Estimates, from a fitted model

# ML-estimated resistivity [μΩ cm]
TlTiTe<sub>2</sub>: 190
Mn<sub>3</sub>SiW<sub>2</sub>: 160
Fe<sub>2.94</sub>Mn<sub>0.06</sub>Si: 60
Zr3MoC4: 110
ErGeIr: 120
LaCuPO: 260
Re<sub>3</sub>N<sub>4</sub>: 150
Ho<sub>4</sub>InCo<sub>2</sub>Ge<sub>4</sub>: 140
Ti<sub>5</sub>MoC<sub>6</sub>: 52
CuV2Se4: 440
PtMgB<sub>2</sub>: 34
NdTa12Fe4 (Im-3): 80
HoCu4Sn8: 38
Al2Ti3O: 90
La<sub>3</sub>ScO<sub>3</sub>: 90
ScRu<sub>6</sub>Si<sub>4</sub>: 80
YNi<sub>2</sub>Ge<sub>2</sub>C: 52
LuPt<sub>0.4</sub>Pd<sub>1.6</sub>Sn: 68
hafnium monosulfide (HfS): 51